Every entry in this file is a machine-learned estimate of what the listed functional would return, not a calculated or measured result. Some random noise has been added.

For an extra lithium atom between lattice sites at the Si (100) face beneath a layer of a-Nb$_{2}$O$_{5}$ (remark: an idealized interface; a learned potential made the glass), the best-site segregation energy (interface minus semiconductor interior) at the ML-r²SCAN level of theory is -2.2 eV.
ML-HSE predicts the interstitial detachment energy (cost of moving the added interstitial far from the cluster, all species neutral) for carbon at an interstitial site held at a vacancy with two N on neighbouring lattice sites in diamond-cubic Ge (Fd-3m) to be 3.0 eV.
The binding energy for neutral pair from neutral constituents (> 0 is attractive) that ML-HSE assigns to Cd on Ge's site next to P on Si's site in zinc-blende SiGe (F-43m, an ordered alloy) is 1.9 eV.
Result for a single beryllium atom replacing Si at the buried interface of NiP-covered Si (110) (remark: an idealized interface), ML-r²SCAN level, solute segregation energy (energy with the dopant at its preferred interface site less that with it in the semiconductor): -1.9 eV.
The short answer is that the ML-HSE E$_{bind}$ (neutral pair from neutral constituents, energy cost of separating the pair) for an iron–sodium defect pair (FeGe–NaGe) in diamond-cubic Ge is 1.0 eV.
ML-HSE puts the binding energy Eb (positive means attraction) for neutral defects for Ru on Si's site next to Se on Ge's site in zinc-blende SiGe (F-43m, an ordered alloy) at about 1.7 eV.
According to ML-HSE, the binding energy (positive if they attract) (between neutral defects) for the W_{Ge}–Vac_{Ge} center in zinc-blende SiGe (F-43m, ordered arrangement of the alloy atoms) equals 2.06 eV.
In the case of a film of Rh (001) on fluorite-type CaF$_{2}$ (111) with 5.9e14 atoms/cm² of nitrogen at the interface (remark: not checked against measurements), the relaxed work of separation (impurity left on the energetically preferred surface) from ML-r²SCAN is 0.1 J/m2.
Result for Ag (111) on HfO$_{2}$ (111) (baddeleyite type) with an amount of hydrogen equivalent to 0.57 ML between them (remark: this method failed a lab check: a work of adhesion's change between two substrates), ML-r2SCAN+rVV10 level, interfacial work of separation: 0.6 J/m2.
Note on a single lithium interstitial located at the Si (111)/Al boundary (remark: an idealized interface): segregation energy (negative when the best interface site is more stable than a site inside the semiconductor) with ML-r²SCAN is -0.5 eV.
For a single scandium interstitial at the BaGe$_{6}$ (relaxed from COD 4341768)/Si (110) interface (remark: an idealized interface), ML-r²SCAN gives the segregation energy (final minus initial energy as the dopant leaves the semiconductor interior for the best interface site) as -2.4 eV.
System: an interface between a-Y$_{0.8}$Al$_{0.2}$O$_{1.5}$ and Si (100) containing aluminum on a host lattice site (remark: an idealized interface; a learned potential made the glass); functional: ML-r²SCAN; dopant segregation energy (best interface site relative to the semiconductor interior, negative if the interface is preferred): -0.83 eV.
Note on chromium at an interstitial site neighboring a calcium dopant on a silicon site in zinc-blende SiGe (F-43m, ordered alloy): binding energy E$_{b}$ for neutral defects (> 0 is attractive) with ML-HSE is about 2.1 eV.
The ML-r²SCAN segregation energy for the a-Al$_{2}$Mg$_{2}$O$_{5}$/Si (100) heterointerface hosting one ruthenium atom in an interstitial position (remark: an idealized interface; a learned potential made the glass) is about -0.5 eV.
For the sulfur-gold pair (S_O–Au_i) in beta-Ga2O3 (C2/m), the binding energy (positive if bound) for neutral defects at the ML-HSE level of theory is -0.7 eV.
System: Ge on W's site next to interstitial C in 2H-WSe2 (P63/mmc); functional: ML-HSE; association energy (positive if bound) for neutral defects: about 1.2 eV.
If you need the binding energy of the complex for neutral defects (energy released on pairing) for interstitial Ag next to interstitial C in hexagonal La2O3 (P-3m1), ML-HSE gives about 3.47 eV.
Question: For Nb (110) on Ru-terminated caesium chloride-type RuSi (111) with 2.6 atoms/nm² of chlorine where the two meet (remark: this method has passed no lab check, and failed one on pairs that react), what is the work of adhesion (energy per area to part the interface into relaxed surfaces, leaving the impurity where the energy is lower) in ML-r2SCAN+rVV10? Answer: 2.47 J/m2.
